Machine-learning estimates for materials that may not exist (not first-principles results)

| crystal | space group | case | theory | remark | result |
|---|---|---|---|---|---|
| HgGa4Sb4S | R3m | Hg vacancy, in the growth that favours it most | ML-r²SCAN+rVV10 with HSE06 band edges | further charges may be stable | formation energy (E_F = E_g/2) 0.70 eV |
| GaSb(100) with a TaV2 overlayer | - | - | ML-r²SCAN with HSE06 band edges | this method failed a lab check | Schottky barrier Φ_n 0.46 eV |
| monoclinic sodium cerium yttrium sulfide (Na3Ce2YS6) | #12 | (101)-oriented surface, from the bulk band edges | ML-HSE | - | ionization energy 4.63 eV |
| amorphous As87Al13 oxide | - | - | ML-HSE | a learned potential made the glass | predicted band gap including tail states 4.49 eV |